Machine-learning estimates, not calculations

theta-Al2O3, defect pair of Mg on the Al site and a Li interstitial defect by ML-HSE06 hybrid DFT (remark: shallow levels aren't counted) → transition level above valence band (+1/0) 0.12 eV
wurtzite GaN (P63mc), Hf on Ga's site next to interstitial Ga by surrogate HSE06 hybrid DFT (remark: shallow levels aren't counted) → transition level above valence band (+2/0) 2.83 eV
cubic Y2O3 (Ia-3), Cl on O's site next to Hf on Y's site by estimated HSE06 hybrid DFT (remark: shallow levels aren't counted) → transition level above valence band (-1/-2) 5.65 eV
monoclinic HfO2, defect pair of a Cu interstitial defect and a F interstitial defect by ML-estimated HSE06 hybrid DFT (remark: shallow levels aren't counted) → transition level above valence band (+2/+1) 0.99 eV
cubic In2O3, defect pair of a Cr interstitial defect and a Na interstitial defect by surrogate HSE06 hybrid DFT (remark: shallow levels aren't counted) → transition level above valence band (+3/+2) 1.82 eV
monoclinic ZrO2 (P21/c), As on Zr's site next to La on Zr's site by ML-HSE06 hybrid DFT (remark: shallow levels aren't counted) → transition level above valence band (+2/+1) 0.27 eV
ordered Hf0.5Zr0.5O2 (No. 7), defect pair of K on the Zr site and the Zr vacancy, modeled as an ordered alloy by ML-predicted HSE06 hybrid DFT (remark: shallow levels aren't counted) → transition level above valence band (-5/-7) 2.79 eV
3C-SiC (No. 216), defect pair of Al on the Si site and Ge on the C site by ML-HSE06 hybrid DFT (remark: shallow levels aren't counted) → transition level above valence band (0/-1) 1.3 eV
AlN, defect pair of Mo on the Al site and Nb on the Al site by estimated HSE06 hybrid DFT (remark: shallow levels aren't counted) → transition level above valence band (+3/+2) 2.18 eV
InP, defect pair of C on the P site and Ga on the P site by surrogate HSE06 hybrid DFT (remark: shallow levels aren't counted) → transition level above valence band (0/-1) 0.83 eV
diamond (C), defect pair of an Al substitutional and a F interstitial defect by ML-HSE06 hybrid DFT (remark: shallow levels aren't counted) → transition level above valence band (-1/-2) 3.2 eV
beta-Si3N4 (P63/m), As on Si's site next to Nb on Si's site by ML-predicted HSE06 hybrid DFT (remark: shallow levels aren't counted) → transition level above valence band (-1/-2) 4.59 eV
MgO, defect pair of Hf on the Mg site and In on the Mg site by surrogate HSE06 hybrid DFT (remark: shallow levels aren't counted) → transition level above valence band (+1/0) 5.92 eV
h-BN, defect pair of C on the B site and Si on the B site by estimated HSE06 hybrid DFT (remark: shallow levels aren't counted) → transition level above valence band (+1/0) 3.05 eV
Si, defect pair of a Fe interstitial defect and the Si self-interstitial by surrogate HSE06 hybrid DFT (remark: shallow levels aren't counted) → transition level above valence band (0/-1) 1.1 eV
zinc-blende GaAs (F-43m), As on Ga's site next to In on Ga's site by ML-HSE06 hybrid DFT (remark: shallow levels aren't counted) → transition level above valence band (+1/0) 0.81 eV